Estimated by a model fitted to DFT

SiO2(0001) (quartz type) with a Bi(0001) overlayer by ML-r2SCAN+rVV10 (remark: this method failed a lab check: a work of adhesion's change between two substrates) => work of separation 0.22 J/m²
NdZn(100) [Pm-3m]/Ba3SiO5(001) [I4/mcm] by ML-r2SCAN+rVV10 (remark: this method failed a lab check: work of separation) => work of separation 1.15 J/m²
NiCl2(0001) [R-3m]/AlN(10-10) [P63mc] by ML-r2SCAN+rVV10 => work of separation 0.39 J/m²
LaPt2(111) [Fd-3m]/PtCoO2(0001) [R-3m] by ML-r2SCAN+rVV10 => work of separation 4.95 J/m²
Bi2Ir2O7(100) [Fd-3m]/SiO2(001) [P41212] by ML-r2SCAN+rVV10 (remark: this method failed a lab check: work of separation) => work of separation 2.54 J/m²
Pd(100) [Fm-3m]/NbC(100) [Fm-3m] by ML-r2SCAN+rVV10 => work of separation 3.14 J/m²
R-3c TeO3(12-32) on R-3m NaRhO2(10-14) by ML-r2SCAN+rVV10 => work of separation 1.69 J/m²
MgB9N(0001) [R-3m]/SrMg2N2(0001) [P-3m1] by ML-r2SCAN+rVV10 => work of separation 1.01 J/m²
KSnAs(10-10) [P63mc]/BaMg2Bi2(0001) [P-3m1] by ML-r2SCAN+rVV10 => work of separation 0.63 J/m²
FeSi-type RhSi(110) with a Rh(001) overlayer by ML-r2SCAN+rVV10 (remark: this method has passed no lab check, and failed one on pairs that react) => work of separation 4.35 J/m²
Mo2N(001) [I41/amd]/Cu3Al(021) [Pmmn] by ML-r2SCAN+rVV10 => work of separation 2.78 J/m²
Cmcm YGe(001) on Pnma NiGe(011) by ML-r2SCAN+rVV10 => work of separation 2.11 J/m²